Estimated by a model fitted to DFT

tetragonal Ta2B (001) deposited on rhombohedral NaTmS2 (10-14) by estimated r2SCAN+rVV10 (remark: this method failed a lab check: work of separation) → work of separation 2.04 J/m²
rhombohedral perovskite LaCuO3 (01-12) deposited on orthorhombic Cr3C2 (001) by estimated r2SCAN+rVV10 → work of separation 5.74 J/m²
cubic HoTe (100) deposited on cubic TbHg (100) by estimated r2SCAN+rVV10 → work of separation 1.66 J/m²
Pm-3m SrMg(110) on P63/mmc Ru2B3(10-10) by estimated r2SCAN+rVV10 → work of separation 2.62 J/m²
Im-3m Na(110) on P-31m Ta2N(11-2-1) by estimated r2SCAN+rVV10 → work of separation 1.19 J/m²
monoclinic Al2O3 (100) deposited on orthorhombic LaAsTe (001) by estimated r2SCAN+rVV10 → work of separation 0.45 J/m²
TiO2 (100) [P4_2/mnm] deposited on trigonal HfSe2 (0001) by estimated r2SCAN+rVV10 → work of separation 0.2 J/m²
R-3c LaCuO3(11-20) on Ibam V6Si5(011) by estimated r2SCAN+rVV10 → work of separation 3.64 J/m²
Fm-3m Mg2Ge(111) on R-3m RbLuS2(10-14) by estimated r2SCAN+rVV10 → work of separation 0.67 J/m²
cubic Mo3Ge (111) deposited on hexagonal WC (10-10) by estimated r2SCAN+rVV10 → work of separation 4.54 J/m²
hexagonal CrSi2 (10-10) deposited on cubic SrSe (100) by estimated r2SCAN+rVV10 → work of separation 1.01 J/m²
orthorhombic RuB2 (001) deposited on rhombohedral Zr3O (0001) by estimated r2SCAN+rVV10 → work of separation 4.51 J/m²
P-6m2 MoC(10-10) on Fm-3m NiSi2(110) by estimated r2SCAN+rVV10 → work of separation 3.29 J/m²
hexagonal Re (0001) deposited on cubic CsHgF3 (100) by estimated r2SCAN+rVV10 (remark: this method failed a lab check: work of separation) → work of separation 2.14 J/m²
tetragonal BaO2 (001) deposited on cubic TiPtGe (100) by estimated r2SCAN+rVV10 → work of separation 0.86 J/m²
NaCl-type HoS (100) deposited on hexagonal Zn (0001) by estimated r2SCAN+rVV10 → work of separation 1.2 J/m²
Fm-3m HfC(100) on Pm-3m LaMg(100) by estimated r2SCAN+rVV10 → work of separation 1.79 J/m²
face-centered cubic Ag (111) deposited on cubic TiC (100) by estimated r2SCAN+rVV10 → work of separation 1.64 J/m²
cubic TmMg (110) deposited on hexagonal Ti2AlC (0001) by estimated r2SCAN+rVV10 → work of separation 2.98 J/m²
tetragonal HfH2 (101) deposited on monoclinic Ni3Sn4 (001) by estimated r2SCAN+rVV10 → work of separation 2.09 J/m²
tetragonal Fe2B (001) deposited on tetragonal PdHg (101) by estimated r2SCAN+rVV10 → work of separation 2.84 J/m²
Pm-3m MgAu(111) on C2221 BaNb2O6(021) by estimated r2SCAN+rVV10 (remark: this method failed a lab check: work of separation) → work of separation 0.97 J/m²
CsCl-type TiRe (100) deposited on anti-ThCr2Si2-type Gd2BiO2 (103) by estimated r2SCAN+rVV10 → work of separation 2.67 J/m²
rock-salt ThGe (100) deposited on B1 KI (100) by estimated r2SCAN+rVV10 (remark: this method failed a lab check: work of separation) → work of separation 0.34 J/m²